Neural-network predictions for possibly hypothetical materials

| formula | space group | system | functional | remark | result |
|---|---|---|---|---|---|
| cubic boron nitride (110)/copper cadmium germanium sulfide (010) junction | - | - | ML-r²SCAN+rVV10 with HSE06 band edges | - | valence-band offset (film minus the substrate) -2.0 eV |
| ruthenium diselenide (100)/gallium arsenide (111)B junction, fit 2 | - | - | ML-r²SCAN+rVV10 with HSE06 band edges | - | valence-band offset (film minus the substrate) -0.8 eV |
| AlIn3O6 | R-3 | Sn_In defect | ML-hybrid DFT (HSE06) | further charges may be stable | transition level ε(+1/0) measured from the VBM 3.3 eV |
| NiGeSiBAs4 | I-4 | - | ML-DFT (r2SCAN) | - | bulk elastic modulus 95 GPa |
| cuprous oxide (111)/CuPd(110) interface | - | - | ML-r²SCAN+rVV10 | this method failed a lab check | W_sep 2.2 J/m² |
| Cu5LaSr9O20 | Imm2 | - | ML-DFT (r2SCAN) | - | ΔE_f -2.1 eV atom⁻¹ |
| niobium pentoxide (100)/iridium(111) interface | - | - | ML-r²SCAN+rVV10 with HSE06 band edges | - | n-type barrier height 0.8 eV |
| NiLa2N12 | C2/c | - | ML-DFT (r2SCAN) | - | low-frequency dielectric constant 11 |
| Ba8Al5Si6Pt2 | R3m | paired Pt-on-Si and Si-on-Pt antisites, charge: 0 | ML-DFT (r2SCAN) | - | ΔE for site exchange of a nearby atom pair 0.4 eV |
| ruthenium monosilicide (100) covered by molybdenum(110) | - | - | ML-r²SCAN+rVV10 with HSE06 band edges | this method failed a lab check | n-type barrier height 0.4 eV |
| a-TaSiYON (18.6 at.% Ta, 9.1 at.% Si, 7.4 at.% Y, 43.5 at.% O and 21.4 at.% N) | - | - | ML-hybrid DFT (HSE06) | a learned potential made the glass | estimated bandgap energy with band tails included 3.5 eV |
| amorphous Mg54Nb25La21 oxide | - | - | ML-r²SCAN with HSE06's shift | a learned potential made the glass; this method failed a lab check | estimated Tauc gap 4.6 eV |
| Bi2GeTe4(0001) grown on gallium arsenide (110) | - | - | ML-r²SCAN+rVV10 | this method failed a lab check | W_sep 0.3 J/m² |
| La2SrSe4O12 | P21/c | - | ML-r²SCAN and HSE06 | - | electronic contribution to the dielectric constant 3.2 |
| amorphous Zn47In37Si16 oxide | - | - | ML-r²SCAN+rVV10 | a learned potential made the glass | dens. 5.6 g/cm³ |
| ZrTa4N3 | P63/mmc | - | ML-DFT (r2SCAN) | - | α_V/3 at 300 K 6 ppm/K |
| amorphous silicon zinc calcium oxide (Zn/(Si+Zn+Ca) = 0.36, Ca/(Si+Zn+Ca) = 0.25) | - | - | ML-r²SCAN+rVV10 | a learned potential made the glass | tensile modulus 75 GPa |
| film of W3Au on amorphous alumina | - | - | ML-DFT (r2SCAN) | a learned potential made the glass | work of adhesion W_ad for rigid separation 1.5 J/m² |
| La0.5Bi0.5Al0.75Sc0.25O3/lanthanum scandate heterostructure on a (001) NdGaO3 substrate | - | - | an ML model of a dielectric-dependent hybrid + SOC | this method failed a lab check | conduction-band offset (second layer minus the first layer) 1.7 eV |
| TaRh3/SiGe(110) interface | - | - | ML-r²SCAN with HSE06 band edges | this method failed a lab check | n-type barrier height 0.8 eV |
| a-In–Ge–Te–S (7 at.% In, 16 at.% Ge, 5 at.% Te and 72 at.% S) | - | - | ML-DFT (r2SCAN) | a learned potential made the glass | static dielectric constant ε_0 8 |
| HgCu2GeTe4 | I-4 | - | ML-DFT (r2SCAN) | - | ion-clamped dielectric constant (r²SCAN) 18 |
| polar orthorhombic hafnia-type hafnium oxide (210)/iron(110) interface | - | - | ML-r²SCAN+rVV10 with HSE06 band edges | - | n-type barrier height 2.3 eV |
| AlInP2(112) [zincblende (110)] covered by YPd3(110) | - | - | ML-r²SCAN+rVV10 with HSE06 band edges | this method failed a lab check | n-type barrier height 1.2 eV |